## AgCuPO4 (space group P21/c), (100) surface
ML-r²SCAN+U results
valence band maximum below the vacuum level: 6.41 eV